Q: What does ML-r2SCAN+rVV10 with HSE06 band edges give for a cubic Ir(111) contact to monoclinic BiO₂(100) (remark: this method failed a lab check)?
A: The n-type Schottky barrier is 0.6 eV.

Task: estimate the ML-r2SCAN+rVV10 result for MgI2·2H2O [Immm].
Answer: predicted band gap 4.2 eV

Q: What does ML-DFT-r2SCAN give for Ga–Zn–B metallic glass (62 at.% Ga, 12 at.% Zn and 26 at.% B) (remark: a learned potential made the glass)?
A: The energy of formation is 0.2 eV/atom.

Q: What does ML-r2SCAN+rVV10 give for GeTiO₃ [R3̄] (temperature: 300)?
A: The direction-averaged phonon thermal conductivity of the isotopically pure crystal at room temperature from the Boltzmann transport equation with r2SCAN is 9 W m-1 K-1.

Q: What does ML-DFT (LDA) give for a V₂MoSb(111) slab [P4₂/mmc]?
A: The E_vac − E_F is 4.3 eV.

Q: What does ML-DFT-r2SCAN give for La₅O₄(TeO₃)₂I₃ [Pm]?
A: The effective mass of electrons is 2.0 m_e.

Q: What does an ML model of a dielectric-dependent hybrid+SOC give for Ca0.5Pb0.5ZrO3/La0.5Y0.5ScO3 on SrTiO3(001) (remark: this method failed a lab check)?
A: The hole barrier from Ca₀.₅Pb₀.₅ZrO₃ into La₀.₅Y₀.₅ScO₃ is 1.1 eV.

Task: estimate the ML-DFT-r2SCAN result for SbH₃SO₄F₆ [P1̄].
Answer: high-frequency dielectric constant ε_∞ 2.1